Estimates for ideal, clean interfaces

AlGaN$_2$(100) [wurtzite (11-20)] deposited on cubic HfO$_2$(110) by ML-r²SCAN+rVV10 → work of separation 2 J/m²
PtIn$_2$(111) deposited on Sr$_2$NI(10-14) by ML-r²SCAN+rVV10 (remark: this method failed a lab check: work of separation) → work of separation 0.9 J/m²
I4/m Ba2CaWO6(110) on P4/nmm AgLaOS(001) by ML-r²SCAN+rVV10 → work of separation 1.4 J/m²
ZnSiO$_3$(100) deposited on Mg$_4$Nb$_2$O$_9$(0001) by ML-r²SCAN+rVV10 → work of separation 2.3 J/m²
CaTi$_2$O$_4$(010) deposited on Ca$_2$Ge(100) by ML-r²SCAN+rVV10 (remark: this method failed a lab check: work of separation) → work of separation 1.5 J/m²
Hf$_2$Te(001) deposited on SrTa$_2$O$_6$(100) by ML-r²SCAN+rVV10 (remark: this method failed a lab check: work of separation) → work of separation 1 J/m²
Pnnm InS(100) on I-42d CaGeN2(001) by ML-r²SCAN+rVV10 → work of separation 1 J/m²
I4/mcm CoSn2(110) on Pm-3m YMg(110) by ML-r²SCAN+rVV10 → work of separation 2.2 J/m²